- protactinium titanium iron germanide (Pa10Ti2Fe3Ge7) (P-3m1, #164): ML-LDA magnetization M 0.00 μB per atom
- RuAsTaSe6 (Pmn21): ML-r2SCAN magnetization M 0.00 μB per atom
- Cs2HgBiI2Br4 (Pm, #6): ML-r2SCAN+rVV10 magnetization M 0.00 μB per atom
- thallium calcium chromium bromide (TlCa8Cr7Br40) (P-1, #2): ML-r2SCAN+U magnetization M 0.24 μB per atom
- ZrSc3Mn2Si2Sn6 (P-3m1, #164): ML-r2SCAN magnetization M 0.00 μB per atom
- RaZnTcTeO7 (P63/mmc, #194): ML-r2SCAN magnetization M 0.00 μB per atom
- InGeAsSe (R3m, #160): ML-r2SCAN+rVV10 magnetization M 0.00 μB per atom
- intermetallic Sc2Zn (Cmcm, #63): ML-r2SCAN magnetization M 0.02 μB per atom